Neural-network predictions for known or invented materials (not simulated directly)

ML-r²SCAN run on Zn4GePbF16 (space group C2/m, no. 12) finished: r2SCAN-calculated ε_inf = 2.46
ML-r2SCAN and PBEsol+U run on NiTcReO8 (space group C2/m, no. 12) finished: electronic dielectric constant = 3.73
ML-HSE06 run on MgSrSbF (space group P4/nmm, no. 129) finished: electronic dielectric constant = 6.40
ML-r2SCAN+U and HSE06 run on Ta5O9 (space group P1) finished: electronic dielectric constant = 8.4
ML-HSE06 run on MgZnO2 (space group P-6m2) finished: electronic dielectric constant = 3.34
ML-r²SCAN run on TlInTe2 (space group P3m1) finished: r2SCAN-calculated ε_inf = 10.9
ML-HSE06 run on Ti3ThRb2O9 (space group P63/m, no. 176) finished: electronic dielectric constant = 3.64
ML-HSE06 run on IrLi2H5 (space group P4/nmm, no. 129) finished: electronic dielectric constant = 3.92
ML-r²SCAN run on HgCu2SiTe3S (space group Cm, no. 8) finished: r2SCAN-calculated ε_inf = 12.3
ML-HSE06 run on ZnMg30CaO32 (space group P4/mmm, no. 123) finished: electronic dielectric constant = 3.01
ML-r²SCAN run on Be12Mg3SiC8 (space group P3, no. 143) finished: electronic dielectric constant = 8.0
ML-HSE06, on the structure from r2SCAN+U run on AcVMoO7 (space group P-1) finished: electronic dielectric constant = 3.51
ML-HSE06 run on Mg2Te3O8 (space group P2/c, no. 13) finished: electronic dielectric constant = 3.65
ML-r²SCAN run on EuPO4 (space group P6222, no. 180) finished: electronic dielectric constant = 3.39
ML-r2SCANh run on HfSrN2 (space group R-3m, no. 166) finished: electronic dielectric constant = 7.68
ML-HSE06 run on CoCsO2 (space group R-3m, no. 166) finished: electronic dielectric constant = 4.71
ML-HSE06 run on TiMnO4 (space group Pmn21, no. 31) finished: electronic dielectric constant = 6.81
ML-r²SCAN run on Rb2HfF6 (space group P4/n) finished: r2SCAN-calculated ε_inf = 2.15
ML-r²SCAN run on Ba4PtS3 (space group Cmcm) finished: r2SCAN-calculated ε_inf = 6.24
ML-r²SCAN run on K4Cr2Po2PbO15 (space group P1, no. 1) finished: r2SCAN-calculated ε_inf = 3.60
ML-HSE06 run on GaZn5CsS7 (space group Pmn21, no. 31) finished: electronic dielectric constant = 4.83
ML-r²SCAN run on Si2La2O5 (space group Imm2, no. 44) finished: r2SCAN-calculated ε_inf = 5.12
ML-HSE06, on the structure from r2SCAN+U run on AlMnBaF7 (space group C2/c, no. 15) finished: electronic dielectric constant = 2.24
ML-HSE06 run on CuAgHg2F8 (space group C2/c, no. 15) finished: electronic dielectric constant = 3.26